Estimates from a network trained on simulations for known or invented materials:

Crystal & Space group & Theory & Mass per unit volume [g/cm³] \\
\hline
Lu6GaP2S3 & C2/m & ML-r2SCAN & 8.34 \\
K2As2Bi2Se & Ima2 & ML-r²SCAN+rVV10 & 5.47 \\
MgYS2 & R-3m & ML-r2SCAN & 3.75 \\
Ga3Zr8P5Te8 & P-4m2 & ML-r2SCAN & 6.29 \\
NiTa3Se8 & P-6m2 & ML-r²SCAN+rVV10 & 7.83 \\
B2O3 & P21/m & ML-r²SCAN+rVV10 & 2.91 \\
Cu3Al7O13I & F-43c & ML-r²SCAN+U & 4.65 \\
Ca2Cu6Ge4Pd5Pt5 & R-3m & ML-r2SCAN & 11.0 \\